Properties predicted by machine learning for materials that may not exist (not calculations)

compound & space group & method & estimated blueshift of the absorption onset from the bandgap [eV] \\
\hline
K$_{4}$SnS$_{4}$ & Pnma, #62 & ML-r²SCAN shifted to the HSE06 gap & 0.093 \\